## Tl3Si54Sn2Sb2Se18 [P-31m]
ML-DFT (r2SCAN) results
compression modulus: 32.6 GPa